Approximate values: calculated results with some random noise added.

If approximate hybrid DFT (HSE06) is used for vacancy-mediated Zn diffusion on the In sublattice in bixbyite In₂O₃ (#206, -4 charge state) (remark: The guest and the vacancy have formal charges of one sign, so they may repel, and be kept together only by the definition), the resulting 3D migration barrier is 1.87 eV.
Q: What is the approximate DFT (r2SCAN) 3D migration barrier for C migration by the interstitial mechanism in SiO2 (P3221, α-quartz, charge 0) (remark: The r2SCAN search in 72 sites also met a path whose top is at only about 2.5 eV; The lowest form's or the saddle's largest moves, in the smaller cell and then in HSE06, add up to over 0.8 Å, so HSE06's value is less sure)? A: about 3.26 eV.
Approximate DFT (r2SCAN) | vacancy-mediated O diffusion on the F sublattice in fluorite-type CaF₂ (#225, neutral) | 3D migration barrier | about 1.26 eV
In approximate DFT (r2SCAN), the 3D migration barrier associated with vacancy-mediated N diffusion on the O sublattice in bixbyite Y₂O₃ (#206, -1 charge state) (remark: At the highest saddle the closed shell isn't the lowest electronic state) is 2.6 eV.
The approximate hybrid DFT (HSE06) functional places the 3D migration barrier for interstitial Ge diffusion in Te1 Zn1 (+2 charge state) at about 1.84 eV.
Evaluating the 3D migration barrier for interstitial Cl diffusion in garnet Y₃Al₅O₁₂ (#230, +1 charge state) with approximate hybrid DFT (HSE06) gives about 0.8 eV.
Density functional theory with approximate hybrid DFT (HSE06) puts the 3D migration barrier for interstitial Mn diffusion in rhombohedral LiTaO₃ (#161, +2 charge state, unpaired electrons: 5) at about 1.82 eV.
The migration barrier along [0 0 1] that approximate DFT (r2SCAN) assigns to interstitial Ag diffusion in α-quartz GeO₂ (#152, +1 charge state) is about 0.15 eV.
Method: approximate hybrid DFT (HSE06); property: migration barrier within the (0 0 1) plane; structure: interstitial Cu diffusion in corundum Al₂O₃ (#167, +1 charge state); value: about 1.7 eV.
This section concerns interstitial Co diffusion in zircon-type HfSiO₄ (#141, neutral, unpaired electrons: 1), whose migration barrier along [0 0 1] in approximate hybrid DFT (HSE06) is about 0.72 eV.
